GaAs<sub>0.5</sub>Sb<sub>0.5</sub>/Si<sub>0.5625</sub>Ge<sub>0.4375</sub> heterojunction, strained to GaAs (110) by ML-HSE06+SOC (remark: this method failed a lab check) → valence band step from Si<sub>0.5625</sub>Ge<sub>0.4375</sub> to GaAs<sub>0.5</sub>Sb<sub>0.5</sub> 0.45 eV
GaSb/Zn<sub>0.75</sub>Mg<sub>0.25</sub>Se<sub>0.1875</sub>Te<sub>0.8125</sub> heterojunction, strained to GaSb (110) by ML-HSE06+SOC (remark: this method failed a lab check) → valence band step from Zn<sub>0.75</sub>Mg<sub>0.25</sub>Se<sub>0.1875</sub>Te<sub>0.8125</sub> to GaSb 1.08 eV
InAs<sub>0.375</sub>P<sub>0.625</sub>/Al<sub>0.625</sub>Ga<sub>0.375</sub>As<sub>0.75</sub>Sb<sub>0.25</sub> heterojunction, strained to GaAs (001) by ML-HSE06+SOC (remark: this method failed a lab check) → valence band step from Al<sub>0.625</sub>Ga<sub>0.375</sub>As<sub>0.75</sub>Sb<sub>0.25</sub> to InAs<sub>0.375</sub>P<sub>0.625</sub> -0.13 eV
AlAs<sub>0.8125</sub>Sb<sub>0.1875</sub>/In<sub>0.75</sub>Ga<sub>0.25</sub>P heterojunction, strained to GaAs<sub>0.8125</sub>P<sub>0.1875</sub> (001) by ML-HSE06+SOC (remark: this method failed a lab check) → valence band step from In<sub>0.75</sub>Ga<sub>0.25</sub>P to AlAs<sub>0.8125</sub>Sb<sub>0.1875</sub> 0.26 eV
In<sub>0.1875</sub>Ga<sub>0.8125</sub>As/AlP heterojunction, strained to GaAs<sub>0.3125</sub>P<sub>0.6875</sub> (001) by ML-HSE06+SOC (remark: this method failed a lab check) → valence band step from AlP to In<sub>0.1875</sub>Ga<sub>0.8125</sub>As 1.33 eV
ZnSe<sub>0.375</sub>Te<sub>0.625</sub>/AlAs<sub>0.5625</sub>Sb<sub>0.4375</sub> heterojunction, strained to ZnSe<sub>0.1875</sub>Te<sub>0.8125</sub> (110) by ML-HSE06+SOC (remark: this method failed a lab check) → valence band step from AlAs<sub>0.5625</sub>Sb<sub>0.4375</sub> to ZnSe<sub>0.375</sub>Te<sub>0.625</sub> -0.37 eV
In<sub>0.75</sub>Al<sub>0.25</sub>As<sub>0.625</sub>P<sub>0.375</sub>/MgS<sub>0.5625</sub>Se<sub>0.4375</sub> heterojunction, strained to AlAs (001) by ML-HSE06+SOC (remark: this method failed a lab check) → valence band step from MgS<sub>0.5625</sub>Se<sub>0.4375</sub> to In<sub>0.75</sub>Al<sub>0.25</sub>As<sub>0.625</sub>P<sub>0.375</sub> 1.98 eV
Zn0.0625Cd0.9375Te/InSb on CdTe(001) by ML-HSE06+SOC (remark: this method failed a lab check) → valence band step from InSb to Zn<sub>0.0625</sub>Cd<sub>0.9375</sub>Te -0.67 eV
ZnSe/Al<sub>0.25</sub>Ga<sub>0.75</sub>As heterojunction, strained to GaAs<sub>0.3125</sub>Sb<sub>0.6875</sub> (001) by ML-HSE06+SOC (remark: this method failed a lab check) → valence band step from Al<sub>0.25</sub>Ga<sub>0.75</sub>As to ZnSe -0.76 eV
InAs<sub>0.9375</sub>Sb<sub>0.0625</sub>/Al<sub>0.125</sub>Ga<sub>0.875</sub>As<sub>0.25</sub>P<sub>0.75</sub> heterojunction, strained to In<sub>0.25</sub>Ga<sub>0.75</sub>As (001) by ML-HSE06+SOC (remark: this method failed a lab check) → valence band step from Al<sub>0.125</sub>Ga<sub>0.875</sub>As<sub>0.25</sub>P<sub>0.75</sub> to InAs<sub>0.9375</sub>Sb<sub>0.0625</sub> 0.51 eV
In<sub>0.75</sub>Ga<sub>0.25</sub>As/CdS<sub>0.625</sub>Te<sub>0.375</sub> heterojunction, strained to Ge (110) by ML-HSE06+SOC (remark: this method failed a lab check) → valence band step from CdS<sub>0.625</sub>Te<sub>0.375</sub> to In<sub>0.75</sub>Ga<sub>0.25</sub>As 0.48 eV
In<sub>0.4375</sub>Ga<sub>0.5625</sub>As<sub>0.4375</sub>Sb<sub>0.5625</sub>/InAs heterojunction, strained to InAs (001) by ML-HSE06+SOC (remark: this method failed a lab check) → valence band step from InAs to In<sub>0.4375</sub>Ga<sub>0.5625</sub>As<sub>0.4375</sub>Sb<sub>0.5625</sub> 0.41 eV
In<sub>0.1875</sub>Al<sub>0.8125</sub>P/ZnS<sub>0.375</sub>Se<sub>0.3125</sub>Te<sub>0.3125</sub> heterojunction, strained to GaAs (110) by ML-HSE06+SOC (remark: this method failed a lab check) → valence band step from ZnS<sub>0.375</sub>Se<sub>0.3125</sub>Te<sub>0.3125</sub> to In<sub>0.1875</sub>Al<sub>0.8125</sub>P -0.19 eV
In<sub>0.5625</sub>Al<sub>0.4375</sub>As/MgS heterojunction, strained to In<sub>0.046</sub>Al<sub>0.954</sub>Sb (110) by ML-HSE06+SOC (remark: this method failed a lab check) → valence band step from MgS to In<sub>0.5625</sub>Al<sub>0.4375</sub>As 1.98 eV
Si<sub>0.78125</sub>Ge<sub>0.21875</sub>/Si<sub>0.34375</sub>Ge<sub>0.65625</sub> heterojunction, strained to Si<sub>0.5</sub>Ge<sub>0.5</sub> (001) by ML-HSE06+SOC (remark: this method failed a lab check) → valence band step from Si<sub>0.34375</sub>Ge<sub>0.65625</sub> to Si<sub>0.78125</sub>Ge<sub>0.21875</sub> -0.32 eV
Si<sub>0.6875</sub>Ge<sub>0.3125</sub>/AlAs<sub>0.875</sub>P<sub>0.125</sub> heterojunction, strained to Si<sub>0.71875</sub>Ge<sub>0.28125</sub> (001) by ML-HSE06+SOC (remark: this method failed a lab check) → valence band step from AlAs<sub>0.875</sub>P<sub>0.125</sub> to Si<sub>0.6875</sub>Ge<sub>0.3125</sub> 0.49 eV
AlP/In<sub>0.4375</sub>Ga<sub>0.5625</sub>As heterojunction, strained to GaAs (001) by ML-HSE06+SOC (remark: this method failed a lab check) → valence band step from In<sub>0.4375</sub>Ga<sub>0.5625</sub>As to AlP -1.07 eV
ZnSe<sub>0.875</sub>Te<sub>0.125</sub>/In<sub>0.3125</sub>Ga<sub>0.6875</sub>As heterojunction, strained to GaP (110) by ML-HSE06+SOC (remark: this method failed a lab check) → valence band step from In<sub>0.3125</sub>Ga<sub>0.6875</sub>As to ZnSe<sub>0.875</sub>Te<sub>0.125</sub> -0.84 eV
In<sub>0.75</sub>Al<sub>0.25</sub>As/In<sub>0.75</sub>Ga<sub>0.25</sub>As<sub>0.875</sub>P<sub>0.125</sub> heterojunction, strained to In<sub>0.3125</sub>Ga<sub>0.6875</sub>As (001) by ML-HSE06+SOC (remark: this method failed a lab check) → valence band step from In<sub>0.75</sub>Ga<sub>0.25</sub>As<sub>0.875</sub>P<sub>0.125</sub> to In<sub>0.75</sub>Al<sub>0.25</sub>As -0.06 eV
MgS/GaSb heterojunction, strained to InP (110) by ML-HSE06+SOC (remark: this method failed a lab check) → valence band step from GaSb to MgS -2.49 eV
Si<sub>0.875</sub>Ge<sub>0.03125</sub>Sn<sub>0.09375</sub>/Si<sub>0.75</sub>Ge<sub>0.25</sub> heterojunction, strained to Ge (001) by ML-HSE06+SOC (remark: this method failed a lab check) → valence band step from Si<sub>0.75</sub>Ge<sub>0.25</sub> to Si<sub>0.875</sub>Ge<sub>0.03125</sub>Sn<sub>0.09375</sub> -0.01 eV
Zn<sub>0.6875</sub>Mg<sub>0.3125</sub>Se<sub>0.8125</sub>Te<sub>0.1875</sub>/In<sub>0.8125</sub>Al<sub>0.1875</sub>As heterojunction, strained to InAs (001) by ML-HSE06+SOC (remark: this method failed a lab check) → valence band step from In<sub>0.8125</sub>Al<sub>0.1875</sub>As to Zn<sub>0.6875</sub>Mg<sub>0.3125</sub>Se<sub>0.8125</sub>Te<sub>0.1875</sub> -0.60 eV
In0.875Ga0.125As/InP on AlP(001) by ML-HSE06+SOC (remark: this method failed a lab check) → valence band step from InP to In<sub>0.875</sub>Ga<sub>0.125</sub>As 0.62 eV
In<sub>0.5</sub>Ga<sub>0.5</sub>As<sub>0.9375</sub>Sb<sub>0.0625</sub>/In<sub>0.875</sub>Al<sub>0.125</sub>As heterojunction, strained to GaSb (001) by ML-HSE06+SOC (remark: this method failed a lab check) → valence band step from In<sub>0.875</sub>Al<sub>0.125</sub>As to In<sub>0.5</sub>Ga<sub>0.5</sub>As<sub>0.9375</sub>Sb<sub>0.0625</sub> 0.24 eV